Estimates from a network trained on simulations for real and hypothetical materials (not simulated directly)

Q: What does ML-r2SCAN meta-GGA give for a single Se ↔ S site swap in monoclinic Cs2VSeS2 (C2/m, no. 12) (charge: 0)?
A: The formation energy of a close antisite pair is 0.51 eV.

Q: What does ML-r2SCAN meta-GGA give for the monoclinic Ca3Y2As4 (10-1) surface (C2/c, no. 15) (from the bulk band edges)?
A: The ionization potential is 3.77 eV.

Task: estimate the ML-r2SCAN with HSE06's shift result for melt-quenched amorphous Ge0.75La0.13Al0.12O1.88 (remark: a learned potential made the glass; this method failed a lab check).
Answer: estimated optical band gap Eg from the Tauc plot 4.81 eV

Task: estimate the ML-r2SCAN meta-GGA result for ScNi2Ga on 4H-SiC(000-1).
Answer: interface energy 1.08 J/m²

Task: estimate the ML-r2SCAN meta-GGA result for monoclinic ScNb3O8 (P21/c, no. 14).
Answer: εs 33.7

Q: What does ML-r2SCAN+rVV10 with HSE06 band edges give for I4122 CdAs2(100) on Pnma GeS(100)?
A: The band offset VBM(film) − VBM(substrate) is 0.37 eV.

Task: estimate the ML-r2SCAN with hybrid band edges result for the amorphous In0.6Sc0.4O1.5–4H-SiC interface (remark: a learned potential made the glass; this method failed a lab check).
Answer: band offset CBM(insulator) − CBM(semiconductor) -1.54 eV

Q: What does ML-r2SCAN+rVV10 with HSE06 band edges give for the cubic SrO (100)/cubic GeTe (110) heterojunction?
A: The band offset VBM(film) − VBM(substrate) is -2.15 eV.

Q: What does ML-r2SCAN meta-GGA give for orthorhombic Co7Ru5Rh5 (Cmmm, no. 65)?
A: The E_form is 0.11 eV/atom.

Task: estimate the ML-DFT (PBEsol) result for tetragonal NbVCrRu (P4mm, no. 99).
Answer: electron-phonon resistivity at 300 K 13.9 uOhm cm

Task: estimate the ML-r2SCAN meta-GGA result for the trigonal Ba4Pt2HfTiO12 (10-11) surface (P-3m1, no. 164).
Answer: surface energy γ 1.25 J/m²

Q: What does ML-r2SCAN meta-GGA give for orthorhombic tantalum oxyphosphate (P212121, no. 19)?
A: The effective mass of electrons is 1.51 m0.